Estimates for ideal, clean interfaces

Formula & Method & Remark & Work of separation [J/m²] \\
\hline
LiRhO$_{2}$(10-14)/Cu$_{2}$CdSiTe$_{4}$(001) interface & ML-r²SCAN+rVV10 & - & 0.9 \\
BaPd(010)/BeO(10-10) interface & ML-r²SCAN+rVV10 & this method failed a lab check: work of separation & 0.8 \\
BaCl$_{2}$(001)/TlAgTe(100) interface & ML-r²SCAN+rVV10 & - & 0.5 \\
TaB$_{2}$(0001)/CrSb(10-10) interface & ML-r²SCAN+rVV10 & - & 3.3 \\
Nb$_{3}$Pt(110)/rhombohedral LaAlO$_{3}$(10-14) interface & ML-r²SCAN+rVV10 & this method failed a lab check: work of separation & 2.2 \\
Pnnm CuSe2(010) on Fm-3m Cu(100) & ML-r²SCAN+rVV10 & - & 1.6 \\
bcc W(110)/BaMg$_{2}$Sb$_{2}$(10-11) interface & ML-r²SCAN+rVV10 & this method failed a lab check: work of separation & 1.6 \\
Ti$_{2}$GaC(10-10)/HfMo$_{2}$(110) interface & ML-r²SCAN+rVV10 & - & 3.5 \\
Fm-3m CoSi2(111) on Cmcm Ca3VN3(010) & ML-r²SCAN+rVV10 & this method failed a lab check: work of separation & 1.4 \\
TaN(10-11) (P-62m)/CaWO$_{4}$(001) interface & ML-r²SCAN+rVV10 & this method failed a lab check: work of separation & 1.7 \\
VRh$_{3}$(100)/Ca$_{2}$Ta$_{2}$O$_{7}$(100) interface & ML-r²SCAN+rVV10 & this method failed a lab check: work of separation & 1.5 \\
SiS$_{2}$(010)/NdSF(001) interface & ML-r²SCAN+rVV10 & - & 0.3 \\
Fm-3m Co2MnSi(111) on C2/c ZnSiO3(100) & ML-r²SCAN+rVV10 & this method failed a lab check: work of separation & 1.8 \\
NiSi$_{2}$(110)/Pd(100) interface & ML-r²SCAN+rVV10 & - & 4.1 \\
La(111) on a MgTiO$_{3}$(10−14) (ilmenite structure) substrate & ML-r²SCAN+rVV10 & this method failed a lab check: a work of adhesion's change between two substrates & 1.5 \\
YZn(110)/TiAl(110) interface & ML-r²SCAN+rVV10 & - & 2.5 \\
SrTiN$_{2}$(001)/CuScO$_{2}$(11-20) interface & ML-r²SCAN+rVV10 & - & 1.7 \\
monoclinic MoO$_{2}$(10-1)/TiAl$_{3}$(112) interface & ML-r²SCAN+rVV10 & - & 2.7 \\
Nb$_{3}$Ge(100)/Ni$_{3}$C(11-23) interface & ML-r²SCAN+rVV10 & - & 4.3 \\
MoC(10-10)/PtAl(110) interface & ML-r²SCAN+rVV10 & - & 3.1 \\
Ti$_{2}$C(110)/Ti$_{4}$O$_{5}$(101) interface & ML-r²SCAN+rVV10 & - & 3.8 \\
Pm-3m NdCd(110) on R-3m Sb(0001) & ML-r²SCAN+rVV10 & - & 1.3 \\
Pm-3m Ti3AlC(100) on Imm2 Cu2SnTe3(010) & ML-r²SCAN+rVV10 & - & 2.2 \\
IrSi(010)/YMg(111) interface & ML-r²SCAN+rVV10 & - & 3.3 \\
PtGe$_{2}$(010)/Al(111) interface & ML-r²SCAN+rVV10 & - & 1.9 \\
P4/mmm FeNi(101) on F-43m BAs(111)B & ML-r²SCAN+rVV10 & this method failed a lab check: work of separation & 2.8 \\
TaB(010)/MnF$_{2}$(110) interface & ML-r²SCAN+rVV10 & this method failed a lab check: work of separation & 2.2 \\
Y$_{2}$C(10-14)/GaP(110) interface & ML-r²SCAN+rVV10 & this method failed a lab check: work of separation & 1.7 \\
V$_{2}$AlC(0001)/Ta$_{3}$N$_{5}$(001) interface & ML-r²SCAN+rVV10 & this method failed a lab check: work of separation & 4.1 \\
C2/m Ta2Te3(20-1) on Pnma ZrGe(001) & ML-r²SCAN+rVV10 & - & 0.8 \\
AlF3(01-12) grown on K2PtCl4(001) & ML-r²SCAN+rVV10 & - & 0.2 \\
δ-NbN(100)/Yb$_{3}$Si$_{5}$(10-11) interface & ML-r²SCAN+rVV10 & - & 1.4 \\